Estimated by a model fitted to DFT

Task: estimate the ML-estimated HSE06 result for gold at the carbon position complexed with boron at the silicon position in 4H-silicon carbide.
Answer: association energy (neutral defects, isolated defects minus complex) 2.79 eV

Task: estimate the surrogate HSE06 result for a vacant oxygen site complexed with interstitial iron in monoclinic hafnium oxide [#14].
Answer: association energy (Va_O•• + Fe_i•• -> (Va_O–Fe_i)••••, isolated defects minus complex) -0.33 eV

Q: What does surrogate HSE06 give for silver at the aluminum position complexed with nitrogen at the oxygen position in α-alumina [#167]?
A: The association energy (Fermi energy at mid-gap, isolated defects minus complex) is -0.77 eV.